Note: every value here is a machine-learned estimate of the named method's result; none was calculated or measured. Some random noise has been added.

Result for a vacancy whose nearest neighbours include two Zn and two In in Ge (Fd-3m), surrogate HSE06 level, total binding energy (fully separated minus clustered, neutral charge states throughout): 4.3 eV.
The surrogate HSE06 prediction for the pairing energy (isolated neutral defects minus neutral pair, positive if bound) of substitutional Ru on the Si site paired with W at a site normally held by Ge at nearest-neighbour distance in SiGe (F-43m) is about 1.25 eV.
We report the surrogate HSE06 total vacancy-dopant binding energy for a dopant-vacancy complex of composition C2AsV in germanium (remark: all defects neutral) as 1.7 eV.
Based on surrogate HSE06, the defect-defect binding energy for Mo occupying one Si site next to Ge at a site normally held by Si in Si (Fd-3m) (remark: all defects neutral) is estimated at 0.05 eV.
Property: interstitial detachment energy (cost of moving the added interstitial far from the cluster, all species neutral); system: the defect in Ge made by adding an extra Au atom between lattice sites to the Ga4V cluster; surrogate HSE06 value: 4.4 eV.
For a single N2GeV defect in Si (remark: all defects neutral), we find the surrogate HSE06 overall binding energy to be about 5.3 eV.
Q: What is the surrogate HSE06 pair binding energy (neutral charge states, negative if unbound) for Pd substituting for Si paired with one vanadium atom in an interstitial position at nearest-neighbour distance in SiGe, ordered as zinc blende (the real alloy is random)? A: 1.8 eV.
With exchange and correlation described by surrogate HSE06, the total binding energy (fully separated minus clustered, neutral charge states throughout) for the In4V complex in Ge (Fd-3m) is 4.1 eV.
What does surrogate HSE06 give for the pair binding energy (neutral charge states, negative if unbound) of one Ru atom in place of a host Ge atom immediately neighbouring Y occupying one Si site in SiGe? 1.9 eV.
This section concerns the nearest-neighbour pair of one W atom in an interstitial position and B at an interstitial site in SiGe, whose defect binding energy (pair and separate parts all uncharged, positive means bound) in surrogate HSE06 is 1.3 eV.
Surrogate HSE06 | the nearest-neighbour configuration of a single Ta atom replacing Ge and a single Se atom replacing Si in SiGe, ordered as zinc blende (the real alloy is random) | defect binding energy (pair and separate parts all uncharged, positive means bound) | 1.4 eV
If surrogate HSE06 is used for substitutional Sb on the Si site directly beside the Se_Si substitutional defect in SiGe, the resulting binding energy (cost of moving the two defects far apart, all species neutral) is about 0.01 eV.
[surrogate HSE06] The binding energy (drop in energy from two distant neutral defects to one neutral pair) for germanium containing the Pd interstitial and interstitial Cu as nearest neighbours is 0.87 eV.
Note on an extra Au atom between lattice sites held at the dopant-decorated vacancy Te4V in germanium: capture energy (drop in energy on adding one neutral interstitial to the neutral cluster) with surrogate HSE06 is 1.4 eV.
In the surrogate HSE06 description of a defect pair in SiGe, ordered as zinc blende (the real alloy is random) with Nb occupying one Si site next to Zn at a site normally held by Si, the pair dissociation energy (energy needed to split the neutral pair into isolated neutral defects) is about 0.9 eV.
The binding energy (cost of moving the two defects far apart, all species neutral) that surrogate HSE06 assigns to one Mn atom in place of a host Ge atom and one Ta atom in place of a host Si atom side by side in SiGe (F-43m) is 2.7 eV.
The surrogate HSE06 result for the pairing energy (isolated neutral defects minus neutral pair, positive if bound) of a single Ba atom replacing Si immediately neighbouring one Cr atom in place of a host Si atom in SiGe, ordered as zinc blende (the real alloy is random) is 1.2 eV.
